At the ML-r2SCAN on a learned potential's paths level, Rh vacancy hopping in orthorhombic intermetallic CoRh2 (space group #71) (path: the easiest) shows a migration energy ΔE_m of 1.45 eV. At the ML-DFT-r2SCAN level, amorphous Fe–La–B (66 at.% Fe, 21 at.% La and 13 at.% B) (remark: a learned potential made the glass; the modulus is about 15% above a fully relaxed glass's) shows a tensile modulus of 72 GPa. According to ML-DFT-r2SCAN, the (10-17) surface of Al2Nb2N3 (space group R-3m) has an E_vac − E_F of 3.48 eV. At the ML-r2SCANh level, monoclinic C3H5ClN2O (space group #14) shows an ε_∞ of 2.71. According to ML-DFT-r2SCAN, the (111) surface of tetragonal tin tantalum oxide (Sn2Ta2O7) (space group #92) has an ionization energy of 5.76 eV. At the ML model of the study of adsorption in HSE06 (starting from r2SCAN's structures) level, the (110) surface of tetragonal strontium iron silver arsenide (Sr7FeAg14As15) (space group #129) shows a hybrid-DFT (HSE06) adsorption energy for *S of -0.93 eV. At the ML-r2SCAN+rVV10 level, cubic strontium tin sulfide (Sr3Sn5S12) (space group #230) shows an estimated band gap E_g of 0.00 eV. At the ML-r2SCAN+U level, VMoF8 (space group P21) shows a CBM effective mass of 14.4 m0. At the ML-DFT-r2SCAN level, orthorhombic Au2Cu12Ga4Zr19Tm3 (space group #46) shows a G-modulus of 46.7 GPa. According to ML-DFT-HSE06, the point defect V_{Ga} in cubic MgGa2O4 (magnesium gallium oxide) (space group #198) (remark: further charges may be stable) has a charge-state transition level (+/0) referenced to the VBM of 1.50 eV. According to ML-r2SCAN with HSE06 band edges, the point defect C_{O} in rhombohedral BaAl2O7Ga2 (space group #155) (remark: further charges may be stable) has a charge-state transition level (+/0) referenced to the VBM of 2.72 eV. At the ML-DFT-r2SCAN level, CrAu6Pd2 (space group Fmmm) shows an unscreened plasma frequency of 5.00 eV.